compound	symmetry	case	theory	remark	result
Ta2C4N2H4SI2	P-1, #2	-	ML-r²SCAN+rVV10	-	electron band mass 3.9 m_e
In6 Se7	P21/m, #11	N_Se center	ML-HSE	further charges may be stable	(-1/0) thermodynamic transition level above the valence band edge 0.01 eV
BaCo4O8	R-3m	-	ML-r²SCAN+U, with HSE06's ε∞	-	static k value 10.2
In8 Mg5 Rh4 Y5	Pbam, #55	-	ML-r²SCAN	-	bare plasma frequency ω_pl 2.76 eV
P63/mmc Mg (0001) grown on Pna21 MgSiN2 (100)	-	-	ML-r²SCAN+rVV10	this method failed a lab check	W_sep 1.54 J m-2
Hf1 P1	R3m, #160	(11-20) slab	ML-GGA-PBEsol	-	vacuum work function 3.83 eV
Cr13 Sr1	Fm-3c, #226	-	ML-r²SCAN	-	ρ(300 K) 89 uOhm cm
crystalline V3WN4 on amorphous HfO2	-	-	ML-r²SCAN	a learned potential made the glass; this method failed a lab check	WF_eff 3.94 eV
Lu1 Nb1 O4	P2/c, #13	-	ML-r²SCAN	-	elastic shear modulus 68 GPa
Ir2 Y1	Fd-3m, #227	(111) slab	ML-GGA-PBEsol	-	E_surf 2.29 J m-2
SrScSi4N7	P63mc	-	ML-r²SCAN	-	r2SCAN electronic dielectric constant 4.88
Te37Si24Ge20S19 glass	-	-	ML-r²SCAN with HSE06's shift	a learned potential made the glass; this method failed a lab check	estimated E_g (Tauc) 1.01 eV
O6 V2 Zn1	C2/m, #12	Fe_V center	ML-DD-RSH-CAM	further charges may be stable	(0/+1) thermodynamic transition level above the valence band edge 0.82 eV
a-B0.8Ta0.2O1.7/ML WS2 interface	-	-	ML-r²SCAN with hybrid band edges	a learned potential made the glass; this method failed a lab check	conduction band offset (B0.8Ta0.2O1.7 minus WS2) 1.56 eV
Ni	-	dilute Bi solute	ML-r²SCAN	-	solution energy E_sol (elemental solute reference) 1.80 eV
HgxCd1−xTe (x = 0.3125)/ZnxMg1−xTe (x = 0.4375) heterojunction (substrate: GaSb(001))	-	-	ML-HSE06+SOC	this method failed a lab check	conduction band offset E_c(Zn0.4375Mg0.5625Te) − E_c(Hg0.3125Cd0.6875Te) 1.17 eV